Estimates for ideal, clean interfaces

{"formula": "CuZn(110) bonded to CuAl2-type Ta2Si(112)", "xc": "surrogate r²SCAN+rVV10", "remark": "this method has passed no lab check, and failed one on pairs that react", "work of separation [J/m²]": 3.18}
{"formula": "V(111) on FePt(100)", "xc": "surrogate r²SCAN+rVV10", "work of separation [J/m²]": 6.11}
{"formula": "Co2Si(100) on TeO2(100)", "xc": "surrogate r²SCAN+rVV10", "remark": "this method failed a lab check: work of separation", "work of separation [J/m²]": 1.75}
{"formula": "P42/mnm CrO2(100) on Fd-3m LaNi2(110)", "xc": "surrogate r²SCAN+rVV10", "work of separation [J/m²]": 3.82}
{"formula": "TiTe2(0001) on AuSn(10-11)", "xc": "surrogate r²SCAN+rVV10", "work of separation [J/m²]": 0.7}
{"formula": "TmOI(001) on ZnAl2Se4(100)", "xc": "surrogate r²SCAN+rVV10", "work of separation [J/m²]": 0.15}
{"formula": "Nb(110) on ZrPtGe(001)", "xc": "surrogate r²SCAN+rVV10", "work of separation [J/m²]": 3.91}
{"formula": "AlGaAs2(001) [zincblende (100)] on KF(100)", "xc": "surrogate r²SCAN+rVV10", "work of separation [J/m²]": 0.36}
{"formula": "CuZn(110) on NaCl(001) (rock salt structure)", "xc": "surrogate r²SCAN+rVV10", "remark": "this method failed a lab check: a work of adhesion's change between two substrates", "work of separation [J/m²]": 0.36}
{"formula": "Mo2N(001) on Co2B(110)", "xc": "surrogate r²SCAN+rVV10", "work of separation [J/m²]": 3.93}
{"formula": "CdBr2(0001) on Li3N(10-10)", "xc": "surrogate r²SCAN+rVV10", "work of separation [J/m²]": 0.34}
{"formula": "I4/mmm WSi2(001) on Fm-3m Rb2O(110)", "xc": "surrogate r²SCAN+rVV10", "remark": "this method failed a lab check: work of separation", "work of separation [J/m²]": 1.75}
{"formula": "Mo2N(001) on PdSe2(001)", "xc": "surrogate r²SCAN+rVV10", "remark": "this method failed a lab check: work of separation", "work of separation [J/m²]": 1.8}
{"formula": "P4132 Nb3Al2C(100) on P63mc CuI(11-20)", "xc": "surrogate r²SCAN+rVV10", "remark": "this method failed a lab check: work of separation", "work of separation [J/m²]": 1.75}
{"formula": "Ir(111) bonded to MoSi-terminated A15-type Mo3Si(001)", "xc": "surrogate r²SCAN+rVV10", "remark": "this method has passed no lab check, and failed one on pairs that react", "work of separation [J/m²]": 4.83}
{"formula": "CoSn2(110) on K3Bi(0001)", "xc": "surrogate r²SCAN+rVV10", "remark": "this method failed a lab check: work of separation", "work of separation [J/m²]": 0.86}
{"formula": "Ta2Ni(110) on CoSn2(101)", "xc": "surrogate r²SCAN+rVV10", "work of separation [J/m²]": 3.54}
{"formula": "CuZn(110) on CaO(110) (rock salt structure)", "xc": "surrogate r²SCAN+rVV10", "remark": "this method failed a lab check: a work of adhesion's change between two substrates", "work of separation [J/m²]": 1.41}
{"formula": "Fd-3m HfMo2(110) on R-3m NaTmS2(10-14)", "xc": "surrogate r²SCAN+rVV10", "remark": "this method failed a lab check: work of separation", "work of separation [J/m²]": 1.97}
{"formula": "Ce(111) on Si-ended Ti3SiC2(0001) (312 MAX structure)", "xc": "surrogate r²SCAN+rVV10", "remark": "this method has passed no lab check, and failed one on pairs that react", "work of separation [J/m²]": 3.34}
{"formula": "Pm-3m BaZrO3(100) on P4/nmm BiOF(001)", "xc": "surrogate r²SCAN+rVV10", "work of separation [J/m²]": 0.83}
{"formula": "Ac(100) on CaZrO3(001)", "xc": "surrogate r²SCAN+rVV10", "remark": "this method failed a lab check: work of separation", "work of separation [J/m²]": 1.25}
{"formula": "tetragonal GeO2(101) on Na2S(111)", "xc": "surrogate r²SCAN+rVV10", "work of separation [J/m²]": 0.46}
{"formula": "Pm-3n Nb3Pt(100) on P6/mmm LaGa2(0001)", "xc": "surrogate r²SCAN+rVV10", "work of separation [J/m²]": 3.51}